Predictions of a model fitted to DFT for materials that may not exist (not calculations).

1. MnVO₄ in I4₁md: ML-r2SCAN meta-GGA static relative permittivity 75
2. zinc gallium sulfide in P1̄: ML-r2SCAN meta-GGA static relative permittivity 8.7
3. thallous nitrite in P3₁21: ML-r2SCAN+U, with HSE06's ε∞ static relative permittivity 20.9
4. Li₂Ni₃Se₃S₅O₂ in P2₁3: ML-r2SCAN meta-GGA static relative permittivity 11.8
5. CaReH9 in P63/mmc: ML-r2SCAN meta-GGA static relative permittivity 11.4
6. Ag2Ga2Se3Te in P63/m: ML-r2SCANh static relative permittivity 9.9
7. LiNdW2O8 in I-4: ML-r2SCAN meta-GGA static relative permittivity 11.7
8. KBO2 in R-3c: ML-r2SCAN meta-GGA static relative permittivity 5.73